Estimated by a model fitted to DFT

B2 NdZn(100) on top of trigonal silicon ditelluride (01-11) by ML-predicted r2SCAN+rVV10 => ideal work of separation 2.39 J/m2